Estimated by a model fitted to DFT

Compound; Symmetry; Case; Functional; Remark; Result
quartz-type GeO2; -; one H atom in an interstitial position with Ga on the Ge sublattice as its nearest neighbour; ML-HSE06; -; neutral binding energy 5.19 eV
4H-SiC; P63mc; one Ti atom in place of a host C atom in the first coordination shell of a single Au atom replacing C; ML-predicted HSE06; shallow levels aren't counted; transition level above valence band (-1/-2) 2.72 eV